These calculated values have been blurred a little, so none is exact

Crystal	Space group	System	Method	Transition level below conduction band (0/-1) [eV]
molybdenite (MoS2)	P63/mmc	single P atom replacing S and a vacancy left by a missing S atom side by side	approximate HSE06	1.16